Machine-learning estimates, not calculations

- zinc-blende gallium phosphide, (Mn_Ga + W_Ga) complex: ML-estimated HSE pairing energy (> 0 is attractive) for Fermi energy at the valence band edge 0.29 eV
- wurtzite aluminum nitride [#186], (Sn_Al + V_Al) complex: ML-predicted HSE (remark: shallow levels aren't counted) trap level Et − Ev (+1/0) 1.35 eV
- cubic diamond (carbon), (B_C + V_C) complex: surrogate HSE pairing energy (> 0 is attractive) for neutral pair from neutral constituents 3.88 eV
- rutile tin dioxide, interstitial manganese (Mnᵢ) diffusion, q = +1: surrogate r²SCAN migration barrier 0.45 eV
- m-zirconium dioxide, (Fe_Zr + Clᵢ) complex: ML-estimated HSE pairing energy (> 0 is attractive) for Fe_Zr[+1] + Clᵢ[+1] → (Fe_Zr-Clᵢ)[+2] 0.36 eV
- m-hafnia, (Na_Hf + Nb_Hf) complex: ML-predicted HSE (remark: shallow levels aren't counted) trap level Et − Ev (-2/-3) 4.52 eV
- anatase (titanium dioxide), (Nb_Ti + Clᵢ) complex: ML-predicted HSE (remark: shallow levels aren't counted) trap level Et − Ev (+2/+1) 2.62 eV
- ZnS [F-43m], N migration by the vacancy mechanism, zinc-blende, on S's site, paired with a vacancy of S, charge -1: ML-predicted r²SCAN migration barrier 2.69 eV
- Si2N2O [Cmc21], Lu migration by the interstitial mechanism, orthorhombic, charge +3: surrogate HSE migration barrier 1.41 eV
- wurtzite gallium nitride [#186], (Mn_Ga + Nb_Ga) complex: ML-estimated HSE (remark: shallow levels aren't counted) trap level Et − Ev (+2/+1) 0.71 eV
- 4H-silicon carbide, (Ge_C + Cᵢ) complex: ML-estimated HSE (remark: shallow levels aren't counted) trap level Et − Ev (+2/+1) 1.37 eV
- α-aluminum oxide [#167], (Nb_Al + Niᵢ) complex: estimated HSE pairing energy (> 0 is attractive) for neutral pair from neutral constituents 1 eV